{"compound": "Ba3W2O9", "space_group": "Cm", "method": "ML-HSE06", "predicted E_g (direct) [eV]": 4.32}
{"compound": "Tb4Cr2NbSe9 (terbium chromium niobium selenide)", "space_group": "P321", "method": "ML-r²SCAN", "remark": "4f levels left out", "predicted E_g (direct) [eV]": 0.37}
{"compound": "lithium holmium tetraphosphate (LiHoP4O12)", "space_group": "C2/c", "method": "ML-r²SCAN", "remark": "4f levels left out", "predicted E_g (direct) [eV]": 6.91}
{"compound": "CaO3", "space_group": "Aea2", "method": "ML-r²SCAN", "predicted E_g (direct) [eV]": 3.08}
{"compound": "InCrCl2F", "space_group": "P4/mmm", "method": "ML-HSE06", "predicted E_g (direct) [eV]": 1.91}
{"compound": "CaNi2(AsO4)2", "space_group": "C2/c", "method": "ML-r2SCAN+U", "predicted E_g (direct) [eV]": 3.55}
{"compound": "GaCrTe3 (gallium chromium telluride)", "space_group": "Pnma", "method": "ML-r2SCAN+rVV10", "predicted E_g (direct) [eV]": 0.67}
{"compound": "GaSc2V3O12 (gallium scandium vanadium oxide)", "space_group": "C2", "method": "ML-HSE06", "predicted E_g (direct) [eV]": 4.33}
{"compound": "Ca5TeSe2S2", "space_group": "C2/m", "method": "ML-GW (G0W0@HSE06)", "predicted E_g (direct) [eV]": 3.80}
{"compound": "Ca2Cu(BO3)2", "space_group": "C2/m", "method": "ML-r2SCAN+U", "predicted E_g (direct) [eV]": 2.36}
{"compound": "CuInOS", "space_group": "Cc", "method": "ML-HSE06+D3", "predicted E_g (direct) [eV]": 1.01}
{"compound": "Sc6Cu2Bi17BO37", "space_group": "P-1", "method": "ML-GW (G0W0@r2SCAN)", "predicted E_g (direct) [eV]": 2.37}
{"compound": "YCaMnS4 (yttrium calcium manganese sulfide)", "space_group": "C2/c", "method": "ML-HSE06", "predicted E_g (direct) [eV]": 1.44}
{"compound": "Cs5LaMn2CdBr14", "space_group": "P-1", "method": "ML-r2SCAN+rVV10", "predicted E_g (direct) [eV]": 2.96}
{"compound": "FrGaS2 (francium gallium sulfide)", "space_group": "C2/c", "method": "ML-r²SCAN", "predicted E_g (direct) [eV]": 3.53}
{"compound": "In2GeTe4", "space_group": "C2/m", "method": "ML-HSE06", "predicted E_g (direct) [eV]": 0.77}
{"compound": "Ba(HF2)2", "space_group": "Fddd", "method": "ML-r²SCAN", "predicted E_g (direct) [eV]": 8.11}
{"compound": "PrSb15O24", "space_group": "Pm", "method": "ML-HSE06", "remark": "4f levels left out", "predicted E_g (direct) [eV]": 3.32}
{"compound": "Na2KTiCl6 (sodium potassium titanium chloride)", "space_group": "P1", "method": "ML-r2SCAN+U+rVV10", "predicted E_g (direct) [eV]": 1.82}
{"compound": "Cu3TiO6", "space_group": "P1", "method": "ML-r2SCAN+U", "predicted E_g (direct) [eV]": 0.45}
{"compound": "Mg3TeO2", "space_group": "Cc", "method": "ML-r2SCANh", "predicted E_g (direct) [eV]": 2.95}
{"compound": "CoZn(TeO3)2", "space_group": "P21/c", "method": "ML-HSE06", "predicted E_g (direct) [eV]": 4.12}
{"compound": "cesium tetramolybdate (Cs2Mo4O13)", "space_group": "P63", "method": "ML-r2SCAN+U", "predicted E_g (direct) [eV]": 3.29}
{"compound": "AlZr2SbO8", "space_group": "Immm", "method": "ML-HSE06", "predicted E_g (direct) [eV]": 4.08}